Formula, Space group, Method, Shear modulus [GPa]
NaSrCrV2O8, "P3, no. 143", ML-r2SCAN+U, 45